Estimates, from a fitted model

Columns: ML-estimated effective mass of electrons [m₀]; ML-estimated bandgap [eV]; ML-estimated average atomic volume [Å³]; ML-estimated heat of formation [eV/atom]
Zn2GaFeO5 6.9 2.35 10.8 -1.90
AlAsP2 0.369 0.95 18.6 -0.34
Cr2MnSe4 1.10 1.13 21 -0.76
SiO1.6Te0.4 0.88 4.50 17.9 -2.47
Mn0.4Hg0.6Te 0.194 0.78 30 -0.33
CuN 0.390 1.48 11.4 0.50
Mo2Se7Zn3 1.27 1.35 23 -0.67
Ba3Fe2O5S 5.1 1.28 17.8 -2.35
Ho2H16Mo3O20 3.96 4.02 10.4 -1.65
ClORb3 0.453 2.81 31 -1.60
CdCr2Te4 0.222 0.68 27 -0.45
Cd1.45Fe0.055In1.045Sn0.45O4 0.206 2.78 12.8 -1.68
BH3O5Zn2 0.496 4.55 9.7 -1.70
Cd1.45Ga0.165In0.935Sn0.45O4 0.203 2.93 12.8 -1.70
Cd0.11Hg0.89S 0.129 1.30 25 -0.30
MgP2 0.70 2.12 22 -0.53
K5Cd3AgSb4 0.186 0.90 33 -0.42
GaO5ScZn2 (P63/mmc) 0.371 3.98 11.5 -2.53
Ba0.2Sr1.8PdO3 (Immm) 0.57 1.45 15.3 -2.35
Zn0.85Hg0.15S 0.205 2.62 21 -0.90
InB2AsP2 0.381 1.56 16.2 -0.16
Zn2Ge 0.140 0.71 18.0 -0.04
AgGa5O8 0.298 3.62 11.3 -2.02
HgLu2Se4 0.143 1.27 27 -1.50
Pb0.75Ge0.25Se 0.082 0.34 28 -0.44
Pb0.6Ca0.4Se 0.197 1.33 28 -1.18
Cd1.035Mn0.115In1.7Sn0.15O4 0.232 2.96 13.3 -1.77
Ga2N4Sr3 0.274 2.41 16.0 -0.83
Cs0.04K3.96CdP2 0.299 1.46 37 -0.46
Bi2CN2O2 0.65 2.25 15.0 -0.55